Estimates, from a fitted model

Columns: ML-estimated linear expansion coefficient [10⁻⁶/K]; ML-estimated volume per atom [Å³]; ML-estimated Debye temperature θ_D [kelvin]
Ca2TiO4 | 12.5 12.30 612
Zn4ErB3O10 | 6.4 10.96 455
RbAg5 | 23.0 22.2 190
Ti3Si0.53Ge0.47C2 | 9.3 12.11 733
Ba(CN)2 (Pn-3m, no. 224) | 14.0 21.5 180
In6As | 21.3 26.9 143
HfSe3O8 | 18.7 14.75 266
CdSF4 | 20.9 15.39 223